Machine-learning estimates, not calculations

formula & theory & remark & result \\
\hline
P-6m2 niobium nitride (10-12) grown on P4mm barium titanate (100) & ML-r²SCAN+rVV10 & this method failed a lab check: work of separation & separation work 3 J/m2 \\
P6_3/mmc dysprosium (0001) grown on Pmn2_1 tungsten ditelluride (001) & ML-r²SCAN+rVV10 & - & separation work 1.73 J/m2 \\
P-6m2 GaSe(0001) on R-3m YOF(0001) & ML-r²SCAN+rVV10 & - & separation work 0.35 J/m2 \\
R-3m bismuth (01-12) grown on Fm-3m zirconium nitride (100) & ML-r²SCAN+rVV10 & - & separation work 1.37 J/m2 \\
P4/nmm PaAs2 (001) grown on P6_3/mmc PtSb (10-10) & ML-r²SCAN+rVV10 & - & separation work 0.77 J/m2 \\
P4_2/nmc Nb4O5 (100) grown on P2_1/c lanthanum tantalate (100) & ML-r²SCAN+rVV10 & this method failed a lab check: work of separation & separation work 1.72 J/m2 \\
Fm-3m thorium (100) grown on P2_13 ruthenium monosilicide (100) & ML-r²SCAN+rVV10 & this method failed a lab check: work of separation & separation work 3.74 J/m2 \\
I4/m Ti5Te4 (100) grown on P-6m2 tantalum nitride (10-11) & ML-r²SCAN+rVV10 & - & separation work 1.66 J/m2 \\
P63/mmc Ti(10-10) on I4/mcm W2B(101) & ML-r²SCAN+rVV10 & - & separation work 5.56 J/m2 \\
Fm-3m lutetium monosulfide (100) grown on I4/mmm Ba2ZrO4 (001) & ML-r²SCAN+rVV10 & this method failed a lab check: work of separation & separation work 0.64 J/m2 \\
P-6m2 molybdenum monocarbide (10-10) grown on R-3m RbTbS2 (10-14) & ML-r²SCAN+rVV10 & this method failed a lab check: work of separation & separation work 0.96 J/m2 \\
Fd-3m C(100) on Pnnm FeP2(101) & ML-r²SCAN+rVV10 & - & separation work 5.25 J/m2 \\
P-3m1 Zr5Te6 (10-11) grown on C2/m Ta2Te3 (20-1) & ML-r²SCAN+rVV10 & - & separation work 0.36 J/m2 \\
interface between silver (001) and hafnium oxide (100) (polar orthorhombic hafnia structure) & ML-r²SCAN+rVV10 & this method failed a lab check: a work of adhesion's change between two substrates & ideal work of separation (W_sep) 0.73 J/m2 \\
interface between niobium (110) and calcium molybdate (001) (scheelite type) & ML-r²SCAN+rVV10 & this method failed a lab check: a work of adhesion's change between two substrates & ideal work of separation (W_sep) 2.02 J/m2 \\
P-6m2 molybdenum phosphide (10-11) grown on Pbcn rhodium(III) sulfide (010) & ML-r²SCAN+rVV10 & this method failed a lab check: work of separation & separation work 2.3 J/m2 \\
C2/m Pt3Si(11-1) on Pm-3m LaCd(110) & ML-r²SCAN+rVV10 & - & separation work 3.4 J/m2 \\
Pm-3m TbHg (110) grown on Pnma zirconium monogermanide (010) & ML-r²SCAN+rVV10 & - & separation work 2.41 J/m2 \\
Fdd2 silver(III) oxide (010) grown on R-3 magnesium titanate (01-12) & ML-r²SCAN+rVV10 & - & separation work 1.9 J/m2 \\
I4/mcm dicobalt boride (110) grown on Fm-3m titanium carbide (100) & ML-r²SCAN+rVV10 & - & separation work 3.56 J/m2 \\
P6_3/mmc V2GaC (0001) grown on Pm-3n Nb3Pt (100) & ML-r²SCAN+rVV10 & - & separation work 5.11 J/m2 \\
interface between lead (001) and zirconium monosilicide (210) (FeB type) & ML-r²SCAN+rVV10 & this method has passed no lab check, and failed one on pairs that react & ideal work of separation (W_sep) 1.29 J/m2 \\
Cmcm ZrSi2(010) on Fd-3m MgCu2(100) & ML-r²SCAN+rVV10 & - & separation work 2.85 J/m2 \\
interface between copper (111) and aluminum fluoride (11−20) (rhombohedral trifluoride type) & ML-r²SCAN+rVV10 & this method failed a lab check: a work of adhesion's change between two substrates & ideal work of separation (W_sep) 0.32 J/m2 \\